Estimates for ideal, clean interfaces

* Mo(100) (Im3̄m) with a Sr(0001) (P6₃/mmc) overlayer: estimated r2SCAN+rVV10 W_sep 1.69 J/m^2
* Fe(110) deposited on N-terminated tungsten carbide-structured TaN(0001): estimated r2SCAN+rVV10 (remark: this method has passed no lab check, and failed one on pairs that react) W_sep 4.27 J/m^2
* NaInS₂(101̄1) (R3̄m) with a Na₂O(111) (Fm3̄m) overlayer: estimated r2SCAN+rVV10 W_sep 0.5 J/m^2
* GeTe(110) (Fm3̄m) with an AlB₂(0001) (P6/mmm) overlayer: estimated r2SCAN+rVV10 (remark: this method failed a lab check: work of separation) W_sep 0.83 J/m^2